1. TlLaO₃(110) surface [P2₁/m]: ML-r2SCAN ionization energy 5.63 eV
2. Na₄CaMg₂Si₂BN₇(110) surface [I4̄]: ML-r2SCAN ionization energy 2.60 eV
3. AgAlSn2As4 [I-4], (100) surface: ML-r2SCAN+rVV10 ionization energy 5.02 eV
4. YCu₅S₄(112) surface [Immm]: ML-r2SCAN+rVV10 ionization energy 4.62 eV
5. NbO(NO4) [P4/n], (001) surface: ML-r2SCAN ionization energy 8.97 eV
6. Ac₃FeAl₂O₉(111) surface [C2/m]: ML-r2SCAN+U ionization energy 4.98 eV
7. ordered W₀.₅Mo₀.₅S₄(001) surface [P1̄]: ML-r2SCAN+D4 ionization energy 5.41 eV
8. NiTiSnS₃(101) surface [P2₁/m]: ML-r2SCAN ionization energy 4.69 eV
9. MgCO₃·3H₂O(101̄) surface [P2₁/c]: ML-r2SCAN+rVV10 ionization energy 6.42 eV
10. Rb₄Ge₃(111) surface [Cmcm]: ML-r2SCAN ionization energy 1.72 eV
11. ordered Mg₀.₅Zn₀.₅SiSb₂(001) surface [I4̄]: ML-r2SCAN ionization energy 4.91 eV
12. BPH₄(100) surface [Pmmn]: ML-r2SCAN+rVV10 ionization energy 6.67 eV
13. ordered AgIn₀.₅Ga₀.₅S₂(010) surface [P1]: ML-r2SCAN+rVV10 ionization energy 6.10 eV
14. Ca2SbBr [Fd-3m], (100) surface: ML-r2SCAN+rVV10 ionization energy 4.05 eV
15. MgAc₂O₄(001) surface [C2/m]: ML-r2SCAN ionization energy 5.22 eV
16. Tl2Sn5S11 [P21/m], (10-4) surface: ML-r2SCAN+U ionization energy 5.94 eV
17. silver bismuth disulfide (AgBiS₂) [Pnma], (001)-oriented surface: ML-r2SCAN+rVV10 ionization energy 5.83 eV
18. Tl₃V₄Cr₈FeO₂₄(130) surface [Cmcm]: ML-r2SCAN ionization energy 4.37 eV
19. CuBrTeS(100) surface [Pnma]: ML-r2SCAN+rVV10 ionization energy 5.24 eV
20. Lu₂AlIrO₆(100) surface [P2₁/m]: ML-r2SCAN ionization energy 3.83 eV
21. Ir₂Mo₃O₁₂(102) surface [Pbcn]: ML-r2SCAN+U ionization energy 6.42 eV
22. Ca₃AsN(110) surface [Pm3̄m]: ML-r2SCAN ionization energy 1.87 eV
23. PuInS₄(010) surface [Cmmm]: ML-r2SCAN ionization energy 6.15 eV
24. Ba₂AgScO₄(101̄0) surface [P31m]: ML-r2SCAN+rVV10 ionization energy 3.88 eV
25. Li2ZnW2O8 [P-1], (100) surface: ML-r2SCAN ionization energy 6.99 eV
26. MgZnScAlS5 [R3m], (11-20) surface: ML-r2SCAN+rVV10 ionization energy 6.01 eV
27. NaPbCl₃(010) surface [Cmcm]: ML-r2SCAN+rVV10 ionization energy 6.97 eV
28. CsAlSe2 [I-42d], (110) surface: ML-r2SCAN+rVV10 ionization energy 5.00 eV
29. BaPdF4 [P4/mbm], (221) surface: ML-r2SCAN+rVV10 ionization energy 6.14 eV
30. PdFCl [P-1], (100) surface: ML-r2SCAN+rVV10 ionization energy 6.68 eV
31. RhSbO(110) surface [P2₁3]: ML-r2SCAN+rVV10 ionization energy 4.90 eV
32. NaLiCl2 [R-3m], (10-11) surface: ML-r2SCAN ionization energy 7.03 eV